ML-HSE06 + spin-orbit coupling gives an In₀.₅Al₀.₁₈₇₅Ga₀.₃₁₂₅As/InₓGa₁₋ₓP (x = 0.9375) heterostructure, coherently strained to (110)-oriented InP an estimated second layer's gap of 1.4 eV.